Estimates, from a fitted model

Columns: ML-estimated volume per atom [Å³/atom]; ML-estimated bulk modulus B [GPa]
H5C7SbOBr6: 18.62, 8.7
NaRu5O8: 10.72, 204
Nb0.6Ti0.4S2: 19.20, 54
Li2Hg3Se4: 23.8, 37.9
N2H12HfC6OF6: 9.93, 12.6
RbIn: 41.8, 14.1
GeFeI4OF6: 22.4, 20.1
SrCdSbF: 23.5, 49.3
BaY2S4: 25.4, 65
Pr3Cu4Ge13: 18.84, 88
NaBeH4NF4: 9.64, 25.6
RbBaCO3F: 17.73, 43.7
RuH5Te4O8 (P-1, triclinic): 13.38, 30.5
RbCaAs3O9: 15.55, 50.1
Mg2Zr: 22.5, 61
Fe2SnMo: 14.16, 166
Gd4InPS9 (Aea2, orthorhombic): 22.2, 63
BaB2As2H6O12: 10.69, 42.9
K6Ta2C2Cl8OS2: 25.9, 19.3
Ca4Fe3Cl2O8: 13.46, 97
Li7CdSb3: 19.92, 30.9
Cs2NaSmF6: 19.05, 35.5
EuCa12B6 (R-3m, rhombohedral): 28.2, 34.3
Mn5InP5C6F5: 15.40, 40.9
LaGa0.25Al0.75O3: 11.22, 178
C6H4O2NAsCl3: 14.09, 10.4
Al6B5O15Cl3: 11.83, 92
Cd1.96Cu0.04O4Pb: 13.50, 144
Al3FeSn: 16.81, 94
Na2CaP2H9.6K6.4S6O8: 16.45, 24.1
Te4W3: 25.0, 37.8
TmSi2Rh2: 15.82, 167